Task: estimate the ML-r²SCAN with HSE06's shift result for amorphous As23Ge8P24Se45 (remark: a learned potential made the glass; this method failed a lab check).
Answer: predicted optical band gap (Tauc) 1.42 eV

Task: estimate the ML-r²SCAN with hybrid band edges result for amorphous Mg1O0.73Ca0.18 on Si (remark: a learned potential made the glass; this method failed a lab check).
Answer: conduction-band offset ΔE_c (Mg1O0.73Ca0.18 minus Si) 0.95 eV

Task: estimate the ML-HSE06 with spin–orbit coupling result for the junction between InGaAs (In content 6.25%) and In0.375Al0.375Ga0.25P (substrate: GaAs(001)) (remark: this method failed a lab check).
Answer: conduction band offset (In0.375Al0.375Ga0.25P relative to In0.0625Ga0.9375As) 0.24 eV

Q: What does ML-r²SCAN+rVV10 give for triclinic Ca3Na3Sb2Te2H3 [No. 2]?
A: The electron effective mass m* is 0.50 m_e.

Task: estimate the ML-HSE06 hybrid DFT result for orthorhombic UNa2TeO7 [No. 74] (remark: without LO-TO splitting).
Answer: maximum zone-center phonon frequency (no LO-TO splitting) 879 cm^-1

Q: What does ML-RPBE give for the (001) surface plane of tetragonal Pt5Pd4Mo [No. 123]?
A: The RPBE E_ad(CO) is -1.38 eV.

Task: estimate the ML-r2SCAN meta-GGA result for Y in Ag at 500 K.
Answer: ΔG_seg at grain boundaries -0.43 eV

Task: estimate the ML-r2SCAN meta-GGA result for the (01-15) surface plane of rhombohedral Pd3La2As [No. 166].
Answer: E_surf 0.86 J/m²

Task: estimate the ML-r²SCAN+rVV10 result for 1L-ZrS2 supported on CoSi2(110).
Answer: unrelaxed separation energy per unit area 0.78 J/m²

Task: estimate the ML-r2SCAN meta-GGA result for monoclinic ScMnSiNi2P2 [No. 6].
Answer: ΔH_f -0.83 eV atom⁻¹

Task: estimate the ML model of the study of a defect (r²SCAN, against HSE06's band edges) result for N at the Te position in cubic MnTe [No. 216] (remark: further charges may be stable).
Answer: E_f(defect) at E_F = (E_V + E_C)/2 for the most favorable chemical potentials 1.88 eV

Task: estimate the ML-r²SCAN+rVV10 result for the Bi(01-15)/Sb2Te2Se(0001) interface (remark: this method failed a lab check).
Answer: ideal work of separation 0.34 J/m²

Q: What does ML-HSE06 hybrid DFT give for N at the O position in cubic ZnO2 (remark: further charges may be stable)?
A: The (0/1−) charge transition level above the VBM is 2.01 eV.

Task: estimate the ML-HSE06 hybrid DFT result for amorphous Ge5Si13S82 (remark: a learned potential made the glass).
Answer: predicted E_g excluding tail states 3.37 eV

Q: What does ML-r2SCAN meta-GGA give for tetragonal AlAgSc2 [No. 123]?
A: The shear elastic modulus is 41.9 GPa.

Q: What does ML-r2SCAN meta-GGA give for Y5InNi2Rh3Au15 [R-3m]?
A: The shear elastic modulus is 37.1 GPa.